Machine-learning estimates, not calculations

C-type Sc2O3, As_O substitutional defect in the first coordination shell of substitutional Ga on the Sc site by ML-HSE06 (remark: shallow levels aren't counted) -> E_C − ε(0/-1) 3.01 eV
zinc-blende InP, complex of an iron atom occupying an indium site and an oxygen atom occupying a phosphorus site by ML-estimated HSE06 -> binding energy for E_F pinned at the valence band's top 0.28 eV
InGaZnO4 (P2/m), one Si atom in place of a host O atom with an interstitial Li atom as its nearest neighbour, an ordered alloy by ML-predicted HSE06 -> pair binding energy for a Fermi level at the conduction band's bottom 1.12 eV
Si2N2O (Cmc21), complex of barium in place of one silicon atom and a Li_i interstitial by surrogate HSE06 -> neutral binding energy 5.44 eV
wurtzite AlN (P63mc), 1NN complex of the N_i defect with a single Mn atom replacing Al by ML-HSE06 -> defect-pair binding energy for Mn_Al(-1) + N_i(-1) → Mn_Al–N_i(-2) 0.09 eV
monoclinic HfO2, nearest-neighbour pair of the Na_Hf substitutional defect and a vacancy on the O sublattice by ML-predicted HSE06 -> binding energy associated with Na_Hf(-3) + v_O(+2) → Na_Hf–v_O(-1) 2.48 eV
diamond cubic Si, B_Si-Ni_Si pair by estimated HSE06 (remark: shallow levels aren't counted) -> transition level above valence band (0/-1) 0.63 eV
beta-Si3N4, sodium interstitial beside aluminum substituting for silicon by surrogate HSE06 (remark: shallow levels aren't counted) -> (+1/0) level measured from the valence band maximum 0.02 eV
zinc-blende AlAs (F-43m), Ti replacing an Al atom paired with a Li_i interstitial by ML-predicted HSE06 -> pair binding energy for a Fermi level at the valence band's top -0.27 eV
hexagonal La2O3, C_La substitutional defect next to the O_i defect by surrogate HSE06 (remark: shallow levels aren't counted) -> ε(+3/+2) − E_V 0.73 eV
molybdenite (MoS2) (P63/mmc), Fe on Mo's site next to interstitial H by estimated HSE06 -> binding energy associated with Fe_Mo(0) + H_i(0) → Fe_Mo–H_i(0) 0.05 eV
diamond (C), one Nb atom in place of a host C atom next to a vacancy left by a missing C atom by ML-predicted HSE06 (remark: shallow levels aren't counted) -> -1/-2 thermodynamic level (from VBM) 4.44 eV